Learned estimates of DFT results for materials that may not exist.

formula, method, interface energy E_int [J m-2]
WC/InGaP2(110) interface, ML-r²SCAN, 2.3
"VPt on Si(111), with segregated La", ML-r²SCAN, -0.2
Lu/ZnO(0001) interface, ML-r²SCAN, -7.1
NiGe on GaN(0001), ML-r²SCAN, 1.7
TiRh3/InGaP2(001) interface, ML-r²SCAN, -0.3
RhSn/AlP(110) interface, ML-r²SCAN, 0.9
V2AlC/GaN(10-10) interface, ML-r²SCAN, 0.8
ScPt/ZnO(10-10) interface, ML-r²SCAN, -2.8
AuGa/SiGe(110) interface, ML-r²SCAN, 0.7
NbH2/ZnO(000-1) interface, ML-r²SCAN, -1.5
MgGa2/4H-SiC(000-1) interface, ML-r²SCAN, 1.4
ScPd on AlN(0001), ML-r²SCAN, 1.5
VB2 on ZnTe(110), ML-r²SCAN, 1.8
Cu2As on SiGe(110), ML-r²SCAN, 0.5
Hf/BP(110) interface, ML-r²SCAN, -0.5
HfSi2/4H-SiC(000-1) interface, ML-r²SCAN, 1.7